| formula | space group | case | theory | remark | result |
|---|---|---|---|---|---|
| monoclinic Ag₃SiF₇ | Cm, No. 8 | - | ML-r²SCAN+U | - | single-crystal elastic constant C33 61 GPa |
| rhombohedral Cs₂Hg(SeO₃)₂ | R3̄m, No. 166 | - | ML-r²SCAN shifted to the HSE06 gap | - | α_dir(589 nm) 0.0 per μm |
| orthorhombic intermetallic MnAl | P2₁2₁2₁, No. 19 | - | ML-DFT (r2SCAN) | - | interband part of Im ε(ω) at a photon energy of 0.75 eV 56 |
| glassy (Sn₀.₅₄Si₀.₃₅Hf₀.₁₁)O₂ | - | - | ML-r²SCAN with HSE06's shift | a learned potential made the glass; this method failed a lab check | n (λ = 633 nm) 1.843 |
| cubic beryllium aluminum selenide BeAl₂Se₄ | Fd3̄m, No. 227 | vacant aluminum site, in the growth regime where the defect forms most readily | ML-r²SCAN with HSE06 band edges | further charges may be stable | formation energy at the VBM for charge state +1 1.62 eV |
| Hf3ZrTi4Ni2P8 | P1 | - | ML-DFT (r2SCAN) | - | mean interband ε″ (800–2500 nm) 39.6 |
| orthorhombic erbium scandium sulfide ErScS₃ | Pnma, No. 62 | at 300 kelvin | ML-DFT (r2SCAN) | - | phonon frequency below which 90% of the heat is carried 224 cm-1 |
| monoclinic magnesium manganese platinum oxide MgMn₃PtO₈ | Cm, No. 8 | - | ML-r²SCAN+U | - | fractional change in magnetic moment per fractional change in volume 0.33 |
| tetragonal scandium ruthenium magnesium antimonide Sc₂RuMgSb₂ | I4̄2d, No. 122 | - | ML-DFT (r2SCAN) | - | maximum piezoelectric energy-harvesting figure of merit (FOM) 1.02 GPa |
| MgIn2Te2Po2 | R-3m | - | ML-r²SCAN+rVV10 and r²SCAN | - | wavenumber ν̃ of the most intense IR line 159 cm-1 |
| orthorhombic Hf₆Zn₉Ga₂Cu₆Ge₃ | Pmc2₁, No. 26 | - | ML-DFT (r2SCAN) | - | intensity reflection coefficient at 633 nm 53.1 % |
| GaGeAsTe | P3m1 | - | ML-r²SCAN+rVV10 | - | predicted logarithmic volume derivative of the minimum direct bandgap 3.01 eV |